Ca0.7Si0.3O1.3/1L WS2; ML-r2SCAN with hybrid band edges (remark: a learned potential made the glass; this method failed a lab check); electron barrier height 3.2 eV
Ge0.8Ti0.2O1.71N0.19/SiGe; ML-r2SCAN with hybrid band edges (remark: a learned potential made the glass; this method failed a lab check); electron barrier height 1.1 eV
amorphous Al0.6Ti0.4O1.7 on SiGe3; ML-r2SCAN with hybrid band edges (remark: a learned potential made the glass; this method failed a lab check); electron barrier height 1.3 eV
La0.5Y0.5O1.29N0.14/1L MoS2; ML-r2SCAN with hybrid band edges (remark: a learned potential made the glass; this method failed a lab check); electron barrier height 3.1 eV